Surrogate-model predictions for possibly hypothetical materials (not simulated directly)

compound; symmetry; case; theory; remark; result
AgInSe2; I-42d; Mg on In's site, in the growth that favours it most; ML-r2SCAN+rVV10 with HSE06 band edges; further charges may be stable; midgap formation energy 0.48 eV
hafnium oxide (110) (Pca2₁) covered by magnesium tungstate (010) (P2/c), lattice match 2; -; -; ML-r2SCAN+rVV10; this method failed a lab check; ideal work of separation (W_sep) 1.68 J/m2
NaCu₂SbS₄; I4̄2m; (101) surface; ML-r2SCAN+rVV10; -; VBM depth below vacuum 4.62 eV
PtGe2 on 3C-SiC(001); -; -; ML-r2SCAN with HSE06 band edges; this method failed a lab check; electron injection barrier 0.62 eV
Ti6Ni7; R-3m; (01-12) surface; ML-r2SCAN; -; γ_surf 2.33 J/m2
Zn₂Sn₃O₈; P4₃32; -; ML-HSE06; -; estimated band gap 3.54 eV
Cd₂Y₂Se₅; Pnma; -; ML-r2SCAN; -; estimated band gap 1.69 eV
Lu₂VO₅; I4̄; -; ML-r2SCAN; -; optical permittivity ε_opt 4.77
HfZr2N4; Cmcm; -; ML-r2SCAN+rVV10; -; bulk modulus B 242 GPa
copper indium diselenide (101) (I4̄2d) covered by niobium phosphide (001) (I4₁md); -; -; ML-r2SCAN+rVV10; this method failed a lab check; ideal work of separation (W_sep) 2.58 J/m2
hafnium diboride deposited on β-Ga₂O₃(2̄01); -; -; ML-r2SCAN; -; specific interface energy γ_i -1.55 J/m2
GdNiGa₄; Cmcm; (110) surface; an ML model of the study of adsorption in HSE06+D4 (starting from r2SCAN's structures); -; HSE06-D4 E_ad of H -0.41 eV
Ca₂P₂O₇; Pnma; -; ML-r2SCAN; -; optical permittivity ε_opt 2.61
Ta3Rh2PtAl2Sb; I-4m2; -; ML-r2SCAN; without LO-TO splitting; top zone-centre optical mode 346 cm-1
Nb₃Os deposited on aluminum nitride (101̄0); -; -; ML-r2SCAN; -; specific interface energy γ_i 2.41 J/m2
amorphous Ru0.6Be0.4O1.6 on monolayer WS2; -; -; ML-r2SCAN with hybrid band edges; "a learned potential made the glass; this method failed a lab check"; conduction band discontinuity (Ru₀.₆Be₀.₄O₁.₆ relative to WS₂) 0.20 eV
CsTlTe; P4/nmm; -; ML-HSE06+D3; -; E_f -0.76 eV per atom
niobium(100) (Im3̄m)/CuBSe₂(101) (I4̄2d) interface; -; -; ML-r2SCAN+rVV10 with HSE06 band edges; this method failed a lab check; electron injection barrier 1.45 eV
Mg₂HfVO₆; P1; -; ML-r2SCAN+U; -; estimated band gap 1.25 eV
interface of AlₓGa₁₋ₓN (x = 0.875) with InₓAl₁₋ₓN (x = 0.1875), strained to GaN (0001); -; -; ML-HSE06 + spin-orbit coupling; this method failed a lab check; VBO (Al₀.₈₇₅Ga₀.₁₂₅N relative to In₀.₁₈₇₅Al₀.₈₁₂₅N) -0.19 eV
Hg3ZnS4; P-43m; Hg and Zn on each other's sites, charge: 0; ML-r2SCAN; -; antisite pair formation energy (nearby sites) 0.03 eV
Ba₄Mg₂Cr₄Sn₂GeSe₁₈; Ama2; (010) surface, from the bulk band edges; ML-HSE06; -; VBM depth below vacuum 5.40 eV
a-GaGeSiSe (atomic ratio Ga:Ge:Si:Se = 14:31:6:49); -; -; ML-r2SCAN+D3; a learned potential made the glass; per-atom formation energy -0.24 eV per atom
Na₄YMo₂O₉; Cmm2; -; ML-r2SCAN; -; shear modulus 36.4 GPa
cadmium selenide (110) (F4̄3m) covered by calcium fluoride (111) (Fm3̄m); -; -; ML-r2SCAN+rVV10; this method failed a lab check; ideal work of separation (W_sep) 0.33 J/m2
monolayer WSi₂N₄/zirconium nitride (100); -; -; ML-r2SCAN+rVV10; -; W_ad (unrelaxed) 0.61 J/m2
monolayer bismuth oxychloride/tantalum(110); -; -; ML-r2SCAN+rVV10; -; W_ad (unrelaxed) 0.82 J/m2
LiSbSe₂; Pnma; Sb-on-Li antisite defect (SbLi); ML-r2SCAN+rVV10 with HSE06 band edges; further charges may be stable; (0/+) thermodynamic transition level above the valence band edge 1.53 eV
monolayer molybdenum ditelluride/nickel ditelluride; -; -; ML-r2SCAN+rVV10 with HSE06 band edges; this method failed a lab check; electron injection barrier 0.74 eV
niobium-germanium(111) (Pm3̄n)/BaCu₂Se₂(101) (Pnma) interface, lattice match 2; -; -; ML-r2SCAN+rVV10 with HSE06 band edges; this method failed a lab check; electron injection barrier 0.75 eV
Ba₂LaInS₅; Cmc2₁; evaluated at temperature T = 300 K; ML-r2SCAN+rVV10; -; κ_L (isotopically pure) 1.87 W/(m·K)
a-HfLaSbSe (atomic ratio Hf:La:Sb:Se = 26:24:13:37); -; -; ML-r2SCAN+rVV10; a learned potential made the glass; Young's modulus of elasticity 58 GPa